Machine-learning estimates for known or invented materials.

EuOBr (space group P4/nmm, #129), migration of the Br interstitial, path: the easiest
functional: ML-r2SCAN+rVV10 on a learned potential's paths
migration barrier E<sub>m</sub>: 0.05 eV

RbUO<sub>2</sub>(NO<sub>3</sub>)<sub>3</sub> (space group C2/c, #15), Rb vacancy diffusion, ion charge: 1, path: the easiest
functional: ML-HSE06 on a learned potential's paths
migration barrier E<sub>m</sub>: 1.18 eV

ZrMn<sub>3</sub>GaSn<sub>5</sub>O<sub>14</sub> (space group P-1, #2), migration of the Sn interstitial, ion charge: 2, path: the easiest
functional: ML-HSE06 on a learned potential's paths
migration barrier E<sub>m</sub>: 0.81 eV

CaAuGaO4 (space group P212121), Ca migration by the vacancy mechanism, charge: 3, path: the easiest
functional: ML-HSE06 on a learned potential's paths
migration barrier E<sub>m</sub>: 1.62 eV

ordered Zn<sub>0.75</sub>Hg<sub>0.25</sub>S (space group I-42m, #121), Zn vacancy diffusion, ion charge: 2, path: the easiest
functional: ML-HSE06 on a learned potential's paths
migration barrier E<sub>m</sub>: 1.26 eV

Ta<sub>3</sub>Nb<sub>15</sub>As<sub>13</sub> (space group I4/m, #87), migration of the Nb interstitial, path: the easiest
functional: ML-r2SCAN on a learned potential's paths
migration barrier E<sub>m</sub>: 0.69 eV

SrPbS4 (space group P4/nbm), Sr migration by the interstitial mechanism, charge: 2, path: the easiest
functional: ML-HSE06 on a learned potential's paths
migration barrier E<sub>m</sub>: 0.51 eV

InN (space group F-43m), N migration by the vacancy mechanism, charge: -3, path: the easiest
functional: ML-HSE06 on a learned potential's paths
migration barrier E<sub>m</sub>: 1.97 eV

CoZnO<sub>2</sub> (space group R-3m, #166), O vacancy diffusion, path: the easiest
functional: ML-r2SCAN+U on a learned potential's paths
migration barrier E<sub>m</sub>: 1.56 eV

Ti<sub>15</sub>Se<sub>8</sub> (space group C2/m, #12), Se vacancy diffusion, path: the easiest
functional: ML-r2SCAN+rVV10 on a learned potential's paths
migration barrier E<sub>m</sub>: 1.93 eV

Ag<sub>2</sub>CdSiS<sub>4</sub> (space group Pna2<sub>1</sub>, #33), migration of the Cd interstitial, ion charge: 1, path: the easiest
functional: ML-HSE06 on a learned potential's paths
migration barrier E<sub>m</sub>: 0.36 eV

ZnTeO<sub>4</sub> (space group P2/c, #13), O vacancy diffusion, ion charge: -2, path: the easiest
functional: ML-r2SCAN on a learned potential's paths
migration barrier E<sub>m</sub>: 0.98 eV

BaSrMgAsP (space group Cmc21), Mg migration by the vacancy mechanism, charge: 3, path: the easiest
functional: ML-r2SCAN on a learned potential's paths
migration barrier E<sub>m</sub>: 1.24 eV

MgGeO<sub>3</sub> (space group R-3, #148), Mg vacancy diffusion, ion charge: 2, path: the easiest
functional: ML-r2SCAN on a learned potential's paths
migration barrier E<sub>m</sub>: 1.19 eV

Ta<sub>4</sub>C<sub>3</sub>Sr (space group Pm-3m, #221), migration of the Sr interstitial, path: the easiest
functional: ML-r2SCAN on a learned potential's paths
migration barrier E<sub>m</sub>: 0.69 eV

ScAs<sub>4</sub> (space group Immm, #71), As vacancy diffusion, path: the easiest
functional: ML-r2SCAN on a learned potential's paths
migration barrier E<sub>m</sub>: 0.43 eV